Approximate values from a learned model for materials that may not exist (not calculations).

With ML-r²SCAN, we obtain for Zn$_{3}$RhGaAl$_{2}$Si$_{2}$ [No. 38] a bulk modulus B of 109 GPa.
Calculations on Al$_{4}$Pb$_{3}$H$_{2}$ [No. 139] with ML-PBEsol yield a bulk modulus B of 39.7 GPa.